Estimated by a model fitted to DFT

surrogate HSE06 gives Y on Ga's site next to a vacancy of N in wurtzite GaN in P63mc (remark: shallow levels aren't counted) a charge-state transition level (3+/2+) referenced to the VBM of 0.33 eV.